ordered CaHf0.25Ti0.75O3 [I4mm, No. 107], migration of the O vacancy, ion charge: -2, path: the easiest | ML-r2SCAN on a learned potential's paths | migration barrier E_m: 0.57 eV
Zr6Sc9CuO4 [Cmcm, No. 63], migration of the O vacancy, path: the easiest | ML-r2SCAN on a learned potential's paths | migration barrier E_m: 2.40 eV
C-type neodymium oxide, Nd hopping between interstitial positions, ion charge: 3, path: the easiest | ML-HSE06 on a learned potential's paths | migration barrier E_m: 1.28 eV
BaLa2O6 [P-31m, No. 162], migration of the Ba vacancy, ion charge: 2, path: the easiest | ML-HSE06 on a learned potential's paths | migration barrier E_m: 1.51 eV
NbNiSn [Cmcm, No. 63], migration of the Sn vacancy, path: the easiest | ML-r2SCAN on a learned potential's paths | migration barrier E_m: 0.88 eV
BaNb4O6 [P4/mmm], O migration by the vacancy mechanism, path: the easiest | ML-r2SCAN on a learned potential's paths | migration barrier E_m: 2.08 eV
P2O5 (phosphorus pentoxide) [C2/c, No. 15], migration of the O vacancy, ion charge: -2, path: the easiest | ML-r2SCAN on a learned potential's paths | migration barrier E_m: 1.28 eV
Cs3AsS4 [Pmn21], Cs migration by the vacancy mechanism, charge: 1, path: the easiest | ML-r2SCAN on a learned potential's paths | migration barrier E_m: 0.36 eV
langbeinite-type K2Ca2(SO4)3 [P2_13, No. 198], migration of the O vacancy, ion charge: -2, path: the easiest | ML-r2SCAN on a learned potential's paths | migration barrier E_m: 0.54 eV
Be7CdTe2Se6 [P-1, No. 2], Se hopping between interstitial positions, path: the easiest | ML-HSE06 on a learned potential's paths | migration barrier E_m: 0.44 eV
K4Ti2(O2)2F8·H2O [C2/c, No. 15], migration of the F vacancy, ion charge: -1, path: the easiest | ML-r2SCAN on a learned potential's paths | migration barrier E_m: 0.40 eV
MgCo3P8O24 [C2], P migration by the vacancy mechanism, charge: 2, path: the easiest | ML-r2SCAN+U on a learned potential's paths | migration barrier E_m: 2.25 eV
Al3ReO8 [Cmmm, No. 65], migration of the Al vacancy, ion charge: 2, path: the easiest | ML-r2SCAN on a learned potential's paths | migration barrier E_m: 1.78 eV
ZnBeTe2 [I-42d, No. 122], migration of the Zn vacancy, ion charge: 2, path: the easiest | ML-r2SCAN+rVV10 on a learned potential's paths | migration barrier E_m: 1.04 eV
Y3Ni3In [Cmcm], Ni migration by the vacancy mechanism, path: the easiest | ML-r2SCAN on a learned potential's paths | migration barrier E_m: 0.89 eV
Ta3As [P42/n], Ta migration by the vacancy mechanism, path: the easiest | ML-r2SCAN on a learned potential's paths | migration barrier E_m: 2.45 eV